Estimates from a network trained on simulations for possibly hypothetical materials (not simulated directly).

KTa₀.₂₅Nb₀.₇₅O₃/Sr₀.₅Pb₀.₅ZrO₃ heterojunction, strained to BiScO₃ (001) | an ML model of a dielectric-dependent hybrid+SOC (remark: this method failed a lab check) | ΔEv (KTa₀.₂₅Nb₀.₇₅O₃ relative to Sr₀.₅Pb₀.₅ZrO₃): -0.83 eV
film of Al (111) on BaO-terminated BaSnO₃ (001) | ML-r2SCAN+rVV10 (remark: this method failed a lab check) | interfacial cleavage energy: 0.81 J m-2
Sc5N4 [I4/m] | ML-GGA-PBEsol | ρ(300 K): 20.9 μΩ-cm
monolayer SnO on Au(110) | ML-r2SCAN+rVV10 | unrelaxed work of separation W_sep: 1.25 J m-2
Sn₂Ni₉Nb [No. 129] | ML-r2SCAN meta-GGA | E_form: -0.17 eV per atom
Rb8H3Cl4F [R-3m] | ML-r2SCAN+rVV10 | me*: 0.67 mₑ
AlNd₃Se₆ [No. 58] | ML-r2SCAN+rVV10 | mean κ_lat at room temperature with no phonon–isotope scattering (r2SCAN phonon BTE): 1.43 W m-1 K-1
film of R3̄m NaHF₂ (112̄0) on Cmc2₁ ZrGeTe₄ (010) | ML-r2SCAN+rVV10 (remark: this method failed a lab check) | work of separation (WoS): 0.14 J m-2